Estimated by a model fitted to DFT

Re(0001) on a RuB₂(210) substrate
functional: ML-predicted r2SCAN+rVV10
remark: this method has passed no lab check, and failed one on pairs that react
reversible work per unit area to separate the interface into two free surfaces: 4.36 J/m²

VP(10-10) with a TaP(103) overlayer
functional: ML-predicted r2SCAN+rVV10
work per unit area to separate the interface into two free surfaces: 1.82 J/m²

cubic CdSe(100) with an YH₂(110) overlayer
functional: ML-predicted r2SCAN+rVV10
remark: this method failed a lab check: work of separation
work per unit area to separate the interface into two free surfaces: 1.36 J/m²

PbSe(111) with a TaC(100) overlayer
functional: ML-predicted r2SCAN+rVV10
remark: this method failed a lab check: work of separation
work per unit area to separate the interface into two free surfaces: 0.65 J/m²